| Formula | Symmetry | Method | Predicted electronic band gap [eV] |
|---|---|---|---|
| CuNi4Se5 | P-1 | ML-r2SCAN+U+rVV10 | 0.00 |
| BaPAu | P3 | ML-r2SCAN meta-GGA | 0.04 |
| GeLi | #63 | ML-r2SCAN meta-GGA | 0.00 |
| KO5Rb3Sb2 | #8 | ML-r2SCAN meta-GGA | 3.32 |
| H9N5O8S11 | #9 | ML-r2SCAN+rVV10 | 2.98 |
| IrMn12Ta2V13W2 | #4 | ML-r2SCAN meta-GGA | 0.00 |
| Be9C3N2 | #58 | ML-r2SCAN meta-GGA | 1.89 |
| Cs16Mo7O29 | #42 | ML-r2SCAN meta-GGA | 2.86 |
| Ca3O6Se | #14 | ML-r2SCAN meta-GGA | 3.70 |
| La5Sn3Sr | #193 | ML-r2SCAN meta-GGA | 0.00 |
| NRu7 | #4 | ML-r2SCAN meta-GGA | 0.00 |
| ordered Cs0.5K0.75Na0.75AgAs | #1 | ML-r2SCAN+rVV10 | 1.24 |